Machine-learning estimates, not calculations

ML-predicted r²SCAN+rVV10 run on Ba₂ZnSb₂(010) covered by ScTaO₄(010) finished: work of separation = 1 J/m²
ML-predicted r²SCAN+rVV10 run on SrMg₂As₂(101̄1) covered by Ru(0001) (remark: this method failed a lab check: work of separation) finished: work of separation = 1.7 J/m²